* Ag$_5$InSn (P2$_1$/m, no. 11): ML-r2SCAN shear modulus 22.4 GPa
* V$_5$Si$_2$S$_4$ (I4/mcm, no. 140): ML-r2SCAN shear modulus 35.7 GPa
* Sr$_2$MgInTe$_2$Pd$_2$Pt$_2$ (Cmm2, no. 35): ML-r2SCAN shear modulus 25.2 GPa
* Ag$_2$SnP$_6$Se$_2$O$_{18}$ (C2/c, no. 15): ML-r2SCAN shear modulus 19.9 GPa
* Bi$_2$Co$_2$O$_3$S$_2$ (I-4m2, no. 119): ML-r2SCAN+rVV10 shear modulus 36.1 GPa
* cesium neodymium titanium oxide (CsNdTi2O6) (Fm-3m): ML-r2SCAN+rVV10 shear modulus 82 GPa
* Sr$_6$Fe$_5$BiO$_{17}$ (P4mm, no. 99): ML-r2SCAN+U shear modulus 85 GPa
* NbZn$_2$O$_4$F$_9$ (P2$_1$, no. 4): ML-r2SCAN+U+rVV10 shear modulus 13.7 GPa
* La$_6$YGa$_2$ (C2/m, no. 12): ML-r2SCAN shear modulus 17.9 GPa
* Al$_3$SeZn$_5$ (R3, no. 146): ML-r2SCAN shear modulus 27.3 GPa
* BaZnIn$_2$Sn (Imm2, no. 44): ML-r2SCAN shear modulus 22.6 GPa
* Cu$_3$Si$_6$Tc$_3$Ni$_5$Pd$_3$ (P-3m1, no. 164): ML-r2SCAN shear modulus 69 GPa
* C$_{12}$H$_8$AgF$_6$N$_6$Bi (P-1, no. 2): ML-r2SCAN+rVV10 shear modulus 7.6 GPa
* Cd3Ni11Ge4 (P63/mmc): ML-r2SCAN shear modulus 57 GPa
* PdAgSnSb (P3m1): ML-r2SCAN shear modulus 24.0 GPa
* Y7Rh2S2 (I4/mmm): ML-r2SCAN shear modulus 32.8 GPa